README: all listed values are machine-learned estimates of what the stated method would give and should not be cited as calculations or measurements. Some random noise has been added.

The binding energy (separated minus paired, all defects neutral) for W at a site normally held by Si and interstitial Ru side by side in silicon, according to ML-estimated HSE06, is about 1.8 eV.
The ML-estimated HSE06 number for the pair binding energy (neutral charge states, negative if unbound) of the nearest-neighbour pair of substitutional Sn on the Ge site and Ti on a host lattice site in germanium is 0.2 eV.
Modelling an interstitial H atom in the first coordination shell of a single Ni interstitial in germanium with ML-estimated HSE06, one finds that the binding energy (drop in energy from two distant neutral defects to one neutral pair) is about 1.2 eV.
With the ML-estimated HSE06 functional, the total binding energy (fully separated minus clustered, neutral charge states throughout) for the vacancy-centred Si2Se2V cluster in germanium works out to about 4.5 eV.
Turning to substitutional Pd on the Si site and the Na-on-Si substitution in adjacent positions in the silicon lattice, the ML-estimated HSE06 neutral-pair binding energy amounts to 2.04 eV.
As for a defect pair in Si with a substitutional Cu atom next to F occupying one Si site (remark: all defects neutral), the defect-pair binding energy with ML-estimated HSE06 comes out at 2.3 eV.
Question: For Br substituting for Ge and Nb at an interstitial site side by side in germanium, what is the neutral-state binding energy in ML-estimated HSE06? Answer: about 2.5 eV.
For a system consisting of germanium with a substitutional Ru atom sitting right next to a single Cl interstitial, the ML-estimated HSE06 neutral binding energy (referenced to the two isolated neutral defects, positive if pairing is favoured) is about 0.9 eV.
For the neutral-pair binding energy for S at a site normally held by Ge immediately neighbouring O at an interstitial site in SiGe, the ML-estimated HSE06 value is 1.72 eV.
The value we adopt for the ML-estimated HSE06 total binding energy (fully separated minus clustered, neutral charge states throughout) of a single ZnSV defect in Si (Fd-3m) is 4.81 eV.
